# Neural-network predictions (not calculations)

We ran ML-r²SCAN on Zr2Si on O-terminated diamond(111) and found that its interfacial energy σ is -5.6 J m-2.

When the ZrGe/AlAs (110) interface is calculated with ML-r²SCAN, the interfacial energy σ is 0.7 J m-2.